Surrogate-model predictions for real and hypothetical materials (not simulated directly):

compound; space group; functional; result
lanthanum tin germanide (La₈SnGe₄); Pnn2, no. 34; ML-r²SCAN, quasi-harmonic to first order; r²SCAN orientation-averaged coefficient of linear thermal expansion at 300 K 11.1 ×10⁻⁶ K⁻¹
Y5Cr3Pt7; P4/nbm; ML-r²SCAN, quasi-harmonic to first order; r²SCAN orientation-averaged coefficient of linear thermal expansion at 300 K 10.8 ×10⁻⁶ K⁻¹
ordered K₀.₄Na₀.₆Sb; P2₁/c, no. 14; ML-r²SCAN, quasi-harmonic to first order; r²SCAN orientation-averaged coefficient of linear thermal expansion at 300 K 29.6 ×10⁻⁶ K⁻¹
intermetallic Y₈Zn₃Ni₄Au; C2/m, no. 12; ML-r²SCAN, quasi-harmonic to first order; r²SCAN orientation-averaged coefficient of linear thermal expansion at 300 K 12.4 ×10⁻⁶ K⁻¹
strontium calcium ruthenium oxide (Sr₂Ca₂RuO₆); R3̄c, no. 167; ML-r²SCAN; average linear thermal expansion coefficient at 300 K 11.1 ×10⁻⁶ K⁻¹
CuZr2O5; Cmcm; ML-r²SCAN, quasi-harmonic to first order; r²SCAN orientation-averaged coefficient of linear thermal expansion at 300 K 4.8 ×10⁻⁶ K⁻¹
Pd5As3; Cmc21; ML-r²SCAN; average linear thermal expansion coefficient at 300 K 12.3 ×10⁻⁶ K⁻¹
Al5VCo3Au; R-3m; ML-r²SCAN, quasi-harmonic to first order; r²SCAN orientation-averaged coefficient of linear thermal expansion at 300 K 11.0 ×10⁻⁶ K⁻¹